Compound & Symmetry & System & Method & Remark & Result \\
\hline
PtPd$_{6}$Mg$_{5}$ & No. 71 & - & ML-r2SCAN & - & estimated band gap 0.00 eV \\
RbHTiO$_{2}$ & No. 4 & - & ML-r2SCAN & - & hole mass 4.5 m_e \\
Au$_{4}$Ba$_{3}$Sb$_{4}$ & No. 12 & - & ML-r2SCAN & - & phonon-limited resistivity at 300 K 81 μΩ cm \\
Ga$_{3}$Tl$_{4}$Sc$_{3}$Se$_{4}$S$_{8}$ & No. 9 & carriers: holes & ML-HSE06 with spin-orbit coupling where it matters, averaged at 300 K, over all directions & - & mean hole mass in HSE06 1.77 mₑ \\
NiLa$_{3}$Se$_{4}$ & No. 65 & - & ML-r2SCAN & - & energy of formation -1.89 eV/atom \\
amorphous Si66Ti25Pd9 oxide & - & - & ML-r2SCAN+rVV10 & a learned potential made the glass & formation energy -2.92 eV/atom \\
SnLa$_{4}$S$_{7}$ & No. 11 & - & ML-r2SCAN+rVV10 & - & hole mass 1.03 m_e \\
SnMgK$_{2}$S$_{4}$(130) & No. 82 & - & ML-r2SCAN+rVV10 & - & ionization energy 5.15 eV \\
ZnCdCaSb$_{2}$ & No. 156 & Sb self-interstitial ($\mathrm{Sb_{i}}$) & ML-r2SCAN with HSE06 band edges & further charges may be stable & transition level above valence band (+1/0) 0.17 eV \\
Ti5PdZn6 & Pm & (111) surface & ML-r2SCAN & - & adsorption energy of C by r2SCAN 0.97 eV \\
amorphous Ge28Se33As39 & - & - & ML-r2SCAN with HSE06's shift & a learned potential made the glass; this method failed a lab check & estimated Tauc gap 1.00 eV \\
Cu$_{3}$Au(111) bonded to zircon-type HfSiO$_{4}$(100) & - & - & ML-r2SCAN+rVV10 with HSE06 band edges & - & electron barrier 2.75 eV \\
amorphous ZrO$_{2}$–Mg$_{3}$Os interface & - & - & ML-r2SCAN & a learned potential made the glass & unrelaxed work of separation 2.03 J/m² \\
NSAsF$_{6}$ & No. 1 & - & ML-r2SCAN+rVV10 & - & bulk modulus 16.3 GPa \\
tetragonal Mo$_{3}$B$_{2}$(201)/brownmillerite-type Ca$_{2}$Al$_{2}$O$_{5}$(010) contact & - & - & ML-r2SCAN+rVV10 with HSE06 band edges & this method failed a lab check & electron barrier 1.73 eV \\
72.7SiO$_{2}$–13.6Al$_{2}$O$_{3}$–13.6SrO glass (mol%) & - & - & ML-r2SCAN & a learned potential made the glass & formation energy -3.03 eV/atom \\